Machine-learning estimates, not calculations

Calculations on a complex of one La atom in place of a host Sr atom and Ge occupying one Sr site at nearest-neighbour separation in tetragonal SrTiO3 with surrogate HSE06 yield a neutral binding energy of -0.01 eV.

Calculations on F migration by the vacancy mechanism in ZnSe in F-43m (zinc-blende, on Se's site, paired with a vacancy of Se, charge +3) with ML-estimated HSE06 yield a kinetic barrier to long-range diffusion of 1.47 eV.

Calculations on Sc on Si's site next to interstitial Fe in hafnon (HfSiO4) with ML-estimated HSE06 yield a binding energy for Sc_Si(0) + Fe_i(+3) → Sc_Si–Fe_i(+3) of 1.71 eV.

With surrogate HSE06, we obtain for the 1NN complex of Cl at a site normally held by O with the Cu_i defect in α-Al2O3 (remark: shallow levels aren't counted) a thermodynamic 0/-2 level above the valence band of 8 eV.

Calculations on interstitially diffusing As in charge state -1 in CaF2 in Fm-3m (fluorite-type) with ML-predicted HSE06 yield an energy barrier for diffusion (excluding formation) of 0.68 eV.

With surrogate HSE06, we obtain for substitutional S on the O sublattice next to a F atom at an interstitial site in bixbyite In2O3 in Ia-3 a binding energy, neutral complex from neutral partners of 0.91 eV.

Calculations on a complex of a single Te atom replacing Ge and substitutional Sn on the Ge site at nearest-neighbour separation in diamond-cubic Ge with estimated HSE06 yield a neutral complex dissociation energy of 0.06 eV.

With surrogate HSE06, we obtain for interstitial fluorine beside phosphorus replacing a hafnium atom in baddeleyite-type HfO2 a pair binding energy (P_Hf(-1) + F_i(-1) → P_Hf–F_i(-2)) of 0.37 eV.

With ML-HSE06, we obtain for S on N's site next to interstitial Mn in wurtzite AlN (remark: shallow levels aren't counted) a +3/+2 level, VBM-referenced of 1.31 eV.

Calculations on substitutional N on the Si site and In occupying one Si site side by side in 4H-SiC with ML-estimated HSE06 yield a binding energy (attraction positive) for In_Si(-1) + N_Si(+1) → In_Si–N_Si(0) of 0.96 eV.

With surrogate HSE06, we obtain for a complex of Hf on the In site and substitutional Se on the P sublattice in zinc-blende InP a binding energy (positive if they attract) (Hf_In(+1) + Se_P(+1) → Hf_In–Se_P(+2)) of -0.44 eV.

With surrogate r2SCAN, we obtain for the Te_N-V_N pair, q = +2 in GaN in P63mc (wurtzite) an activation energy for migration of 4.3 eV.

With estimated r2SCAN, we obtain for H on the N site paired with a N vacancy in rock-salt TiN a migration enthalpy of 2.18 eV.

Calculations on P substituting for Ge paired with Zn in place of one Ge atom in zinc-blende SiGe (an ordered alloy) with ML-HSE06 yield a defect-pair binding energy for P_Ge(+1) + Zn_Ge(-2) → P_Ge–Zn_Ge(-1) of 0.65 eV.

Calculations on interstitial Mn next to one Ge atom in place of a host Si atom in diamond cubic Si in Fd-3m with surrogate HSE06 yield a binding energy when E_F lies at mid-gap of 0.05 eV.

Calculations on the first-neighbour pair formed by Y substituting for Zr and P at a site normally held by O in monoclinic ZrO2 in P21/c with estimated HSE06 yield a stabilization energy of the pair in P_O(+1) + Y_Zr(-1) → P_O–Y_Zr(0) of 0.4 eV.

With surrogate r2SCAN, we obtain for Cu migration by the interstitial mechanism in YF3 in Pnma (orthorhombic, charge +1) an activation energy for migration of 1.15 eV.

Calculations on Ge on Hf's site next to Sc on Hf's site in Hf0.5Zr0.5O2 in hafnia's polar orthorhombic form, with Hf and Zr in alternate (001) planes with ML-estimated HSE06 yield a pair binding energy (Ge_Hf(-2) + Sc_Hf(-1) → Ge_Hf–Sc_Hf(-3)) of -0.14 eV.

Calculations on Sc_int^+3 in TiO2 in P42/mnm (rutile) with ML-estimated r2SCAN yield a migration barrier of 0.73 eV.

Calculations on Mo in place of one W atom beside Ga substituting for W in 2H-WSe2 with surrogate HSE06 yield an energy gain upon Ga_W(-2) + Mo_W(0) → Ga_W–Mo_W(-2) of -0.13 eV.

With ML-HSE06, we obtain for the In_Si-H_i complex in orthorhombic Si2N2O (remark: shallow levels aren't counted) a CBM-referenced depth of ε(+1/0) of 6.5 eV.

Calculations on mobile interstitial Ge, q = +4 in GaP in F-43m (zinc-blende) with ML-predicted HSE06 yield a migration enthalpy of 1.98 eV.

Calculations on mobile interstitial Se with charge +2 in Y2O3 in Ia-3 (bixbyite) with estimated r2SCAN yield an energy barrier for diffusion (excluding formation) of 1.53 eV.

With surrogate HSE06, we obtain for B on Ga's site next to K on Ga's site in beta-Ga2O3 in C2/m a binding energy (positive if they attract) (Fermi level at mid-gap) of 0.78 eV.

Calculations on a phosphorus atom occupying a tin site beside an I_O substitution in cassiterite (SnO2) with ML-HSE06 yield a binding energy (positive if they attract) (between neutral defects) of 0.27 eV.

With surrogate HSE06, we obtain for F substituting for As in the first coordination shell of Br on the As sublattice in zinc-blende AlAs a stabilization energy of the pair in Br_As(0) + F_As(-1) → Br_As–F_As(-1) of 1.14 eV.

With ML-r2SCAN, we obtain for interstitial Ga atoms, q = +3 in wurtzite BeO a diffusion barrier of 1.46 eV.

With ML-predicted r2SCAN, we obtain for Mn migration by the interstitial mechanism in Sc2O3 in Ia-3 (bixbyite, charge +2) a migration enthalpy of 1.09 eV.

Calculations on a nearest-neighbor pair of gallium at a tin site and substitutional boron on the tin sublattice in litharge-type SnO with ML-HSE06 yield a binding energy (Fermi level at mid-gap) of 0.42 eV.